ML-r2SCAN gives Na5Tl3Ti2S8 (C2/c, No. 15) a compression modulus of 23.5 GPa.
ML-r2SCAN predicts that Y2Zr3Sb5Rh5 (P1, No. 1) has a predicted bandgap energy of 0.74 eV.
ML-r2SCAN gives TaN on SiGe(001) an energy per unit interface area of -0.42 J/m².
ML-r2SCAN gives the (101) surface of Al2In2Cu6As5 (I41/a) a workfunction of 4.63 eV.